Machine-learning estimates, not calculations

| crystal | theory | remark | separation work [J m-2] |
|---|---|---|---|
| P42/mnm MgTa2O6(100) on I41/amd ZrSiO4(110) | ML-r²SCAN+rVV10 | - | 2.32 |
| Chevrel-phase Mo<sub>3</sub>Te<sub>4</sub>(11-20)/tetragonal Sm<sub>2</sub>O<sub>2</sub>Te(101) | ML-r²SCAN+rVV10 | this method failed a lab check: work of separation | 0.6 |
| rhombohedral Y<sub>2</sub>C(10-14)/cubic NiAl(110) | ML-r²SCAN+rVV10 | - | 2.24 |
| Fm-3m CoSi2(111) on Pm-3m PrB6(111) | ML-r²SCAN+rVV10 | - | 1.98 |